Estimates from a network trained on simulations for materials that may not exist

[ML-r2SCAN] diamond(001) contacted by VRh: areal energy density of the interface = 3.58 J/m^2
[ML-r2SCAN] BeAl₂SiN₄ in #82, temperature: 300: isotopically pure average lattice thermal conductivity at room temperature (r2SCAN, BTE) = 140 W/(m·K)
[ML-r2SCAN] ordered Ge₀.₁₂₅Sn₀.₈₇₅O₂ in #152: average linear thermal expansion coefficient at room temperature = 3.7 ppm/K
[ML-r²SCAN+U] CoRh₂O₄ (cobalt rhodium oxide) in #227: electron effective mass = 0.73 m_e
[ML-r2SCAN] non-crystalline W₀.₆₂Hf₀.₃₈OxNy (N/(N+O) = 0.6) (remark: a learned potential made the glass): static relative permittivity ε_r = 21.6
[ML-r2SCAN] FeRuP2 in Pmc21: estimated E_gap = 0.00 eV
[ML-r2SCAN] CoNi/HfSiO₄ gate stack (remark: a learned potential made the glass; this method failed a lab check): effective work function = 4.51 eV
[ML-r2SCAN] Mg-Cu-Au-In compound Mg₂CuAu₄In in #166: bulk elastic modulus = 107 GPa
[ML-r²SCAN, from the Fermi surface] Hf7Ti4O12 in P-1: mean intraband plasma frequency = 1.73 eV
[ML-r²SCAN+rVV10] Al(111) on a C54-type TiSi₂(001) substrate (remark: this method failed a lab check): ideal work of separation = 2.47 J/m^2
[ML-r²SCAN+rVV10 with HSE06 band edges] Ta₂Se₃(101̄) (P2₁/m) on BaTe₂(101) (I4/mcm) (remark: this method failed a lab check): barrier height Φ_Bn = 0.94 eV
[ML-r2SCAN] Mg-Ca-Bi compound Mg₂CaBi₄ in #123, (104) surface plane: surface energy = 0.38 J/m^2
[ML-r2SCAN] LiNbO3 in Fd-3m: r2SCAN high-frequency relative permittivity = 4.55
[ML-r²SCAN with HSE06 band edges] CaZrN₂ (calcium zirconium nitride) in #166, interstitial hydrogen (Hᵢ) (remark: further charges may be stable): donor level (+1/0) above E_v = 1.40 eV
[ML-r2SCAN] LiGaTiO4 in R3: G = 29.9 GPa
[ML-r²SCAN+rVV10 with HSE06 band edges] NbGa₃(001) (I4/mmm) on SrBr₂(100) (Pnma) (remark: this method failed a lab check): barrier height Φ_Bn = 2.23 eV
[ML-r²SCAN+rVV10] BaTlSe₃ (barium thallium selenide) in #36: estimated E_gap = 0.00 eV
[ML-r²SCAN+U] Mg₄V₈InAg₃S₂₄ in #15: estimated E_gap = 0.32 eV
[ML-r2SCAN] Nb-V-Pd compound Nb₂VPd in #123, Pd_Nb + Nb_Pd antisite pair, charge: 0: energy cost of swapping two nearby atoms = 0.53 eV
[ML-r2SCAN] Tc-In compound TcIn in #129: estimated E_gap = 0.00 eV
[an ML model of the study of a defect (r²SCAN+rVV10, against HSE06's band edges)] MgIn₂SnAs₄ (magnesium indium tin arsenide) in #121, interstitial copper (Cuᵢ) (remark: further charges may be stable): ΔH_f of the defect at E_F = E_VBM + E_g/2 in its most favorable growth limit = 0.85 eV
[ML-r²SCAN with HSE06 band edges] Sr₂Mg(BO₃)₂ in #166, strontium-on-magnesium antisite (SrMg) (remark: further charges may be stable): acceptor level (0/-1) above E_v = 5.97 eV
[ML-r2SCAN] a-Fe₈₄Ta₆W₁₀ (remark: a learned potential made the glass; the modulus is about 15% above a fully relaxed glass's): Young's modulus of elasticity = 156 GPa
[ML-r2SCAN] Ag₂BeGeSe₄ in #82: isotopically pure average lattice thermal conductivity at room temperature (r2SCAN, BTE) = 0.74 W/(m·K)
[ML-r²SCAN+rVV10] Ti-Ta-Nb compound TiTa₄Nb₄ in #139, (101) surface plane: electron work function = 3.92 eV
[ML-r2SCAN] TeO₃ (tellurium(VI) oxide) in #113, (001) surface plane: surface energy = 1.01 J/m^2
[ML-HSE06] InSiP3 in Pnma, B on P's site (remark: further charges may be stable): donor level (+1/0) above E_v = 0.05 eV
[ML-r2SCAN] Ba₂Co₃Sb₂O₂ in #129, neutral cobalt vacancy defect (VCo), Co-rich limit: energy of formation = -0.08 eV
[ML-r²SCAN+rVV10] CsAs₂S₃ in #44: electron effective mass = 0.97 m_e
[ML-r2SCAN] BaHI₃O₉(001) in #14: surface energy = 0.33 J/m^2
[ML-r2SCAN] Ba₆SbSe₄ in #63: estimated E_gap = 0.00 eV
[ML-r2SCAN] non-crystalline Ge₁₁Sb₂₃Se₆₆ (remark: a learned potential made the glass): static relative permittivity ε_r = 16.6